All results below come from a machine-learned surrogate that estimates what the named method would give; none is a calculation or measurement. Some random noise has been added.

Checked the estimated r2SCAN+rVV10 relaxed separation work (lower of the values for leaving the impurity on the film or on the substrate) for Cu(001) on corundum-type Al2O3(11-20) with 4.2e14 F atoms per square centimetre where the two meet (remark: this method failed a lab check: a work of adhesion's change between two substrates) and got 2.1 J/m².
The estimated r2SCAN number for the interfacial work of separation of the Au(001)/W2B(101) boundary decorated with H at 0.85 monolayer coverage (remark: not checked against measurements) is 1.52 J/m².
Modelling an interstitial Ag atom at the junction of CaGe and Ge(110) (remark: an idealized interface) with estimated r2SCAN, one finds that the segregation energy is about -1.0 eV.
In estimated HSE06, the complex binding energy for neutral defects (energy released on pairing) associated with a defect pair of Hf at an interstitial site and vanadium at an interstitial site in zinc-blende SiGe (long-range-ordered alloy) is about 1.1 eV.
The estimated HSE06 number for the pairing energy (positive if bound) for neutral defects of C on Ga's site next to Pt on Ga's site in zinc-blende GaP (F-43m) is 0.41 eV.
The entry for a complex of substitutional H and substitutional Mg in diamond-cubic Ge records the estimated HSE06 binding energy (positive if they attract) (between neutral defects) as 1.5 eV.
Estimated HSE06 puts the binding energy of the complex (neutral pair from neutral constituents, positive if bound) for oxygen in an interstitial position next to tantalum in an interstitial position in zinc-blende Si0.5Ge0.5 (chemically ordered alloy) at about 0.5 eV.
The predicted neutral-state binding energy for the W adatom in the first coordination shell of an added Hf atom on top of the layer in 1L MoS2, using estimated HSE06, is about 2.15 eV.
For reference, the estimated r2SCAN relaxed work of adhesion for a layer of Au(111) on a substrate of LiTaO3(10-10) with H at a coverage of 1/3 ML sandwiched between them (remark: not checked against measurements) is 0.03 J/m².
The value we adopt for the estimated HSE06 vacancy-dopant cluster binding energy (amount by which the neutral cluster lies below all its isolated neutral parts) of a vacant site bordered by one Be and one Ga in substitutional positions in diamond cubic Si is about 3.3 eV.
Estimated r2SCAN predicts the segregation energy for interstitial Nb where Mo2C meets Si(110) (remark: an idealized interface) to be -2.2 eV.
The estimated r2SCAN value of the bulk-to-interface segregation energy for the Cu/Ge(110) interface with As substituting for Ge (remark: an idealized interface) is about -0.7 eV.
[estimated HSE06] The pairing energy for neutral pair from neutral constituents (isolated defects minus complex) for interstitial F next to interstitial Li in cubic Y2O3 (Ia-3) is 3.8 eV.
If you need the work of adhesion (energy per area to part the interface into relaxed surfaces, leaving the impurity where the energy is lower) for the interface between Ni(001) and SrO-ended SrTiO3(001) containing an amount of Ti equivalent to 0.15 ML (remark: this method failed a lab check: a work of adhesion's change between two substrates), estimated r2SCAN+rVV10 gives 1.69 J/m².
For the vacancy-centred Ga3V cluster in α-germanium after capturing Na at an interstitial site, the trapping energy (energy released when the neutral cluster binds one more neutral interstitial) at the estimated HSE06 level of theory is 1.78 eV.
Applied to the complex formed by Ge-site Y and interstitial Nb (Y_{Ge}–Nb_{i}) in zinc blende Si0.5Ge0.5 (F-43m, ordered alloy), estimated HSE06 gives the binding energy (positive if they attract) (between neutral defects) as about 1.92 eV.
Estimated HSE06 predicts the E_bind for neutral pair from neutral constituents (isolated defects minus complex) for a pair made of Ru substituting for Mo and Zr at an interstitial site in 2H-MoS₂ (P6₃/mmc, No. 194) to be about 1.4 eV.
